Approximate values from a learned model for possibly hypothetical materials

β-Al1.25In0.25Ga0.5O3/β-Ga0.75Al1.25O3 interface (substrate: β-AlIn0.5Ga0.5O3(010)) by an ML model of a dielectric-dependent hybrid + spin-orbit coupling (remark: this method failed a lab check) => valence band offset of β-Al1.25In0.25Ga0.5O3 with respect to β-Al1.25Ga0.75O3 -0.1 eV
BiHf8Zr7O32 [Cm, monoclinic] by ML-r²SCAN => shear modulus G 83 GPa
K3RbNa2Br2F16 [P-1, triclinic] by ML-HSE06 => estimated band gap 4.9 eV
GaP(110) (F-43m) deposited on Pt6Si5(001) (P21/m) by ML-r2SCAN+rVV10 (remark: this method failed a lab check) => work of separation W_sep 1.9 J/m^2
LiWAsO6 [P42nm, tetragonal], V_As center, growth conditions most conducive to defect formation by ML-r2SCAN with HSE06 band edges (remark: further charges may be stable) => midgap formation energy 6.6 eV
SiO2(110) (I-42d)/6H SiC(10-10) heterojunction by ML-r2SCAN+rVV10 with HSE06 band edges => valence band offset of SiO2 with respect to SiC -3.1 eV
Ni3Sn4(20-1) (C2/m)/BaF2(111) (Fm-3m) contact by ML-r2SCAN+rVV10 with HSE06 band edges (remark: this method failed a lab check) => electron injection barrier 3.0 eV
K2Ge2Se5 [Pna21, orthorhombic] by ML-r2SCAN+rVV10 => electron effective mass 0.7 mₑ
PH24IrC24I2 [Pm, monoclinic] by ML-r2SCAN+rVV10 => electron effective mass 4 mₑ
YMn2V8WO14 [R3] by ML-r2SCAN+U (remark: without LO-TO splitting) => highest optical phonon frequency at Γ 606 1/cm
Pd8Cu2Y [C2/m] by ML-r²SCAN => formation energy from the elements -0.4 eV/atom
MgCd2V2O8 [P21/c] by ML-r²SCAN => total (electronic + ionic) dielectric constant 12